Estimates, from a fitted model

The material of interest, SiPd3, has an ML-estimated Poisson's ratio of 0.37.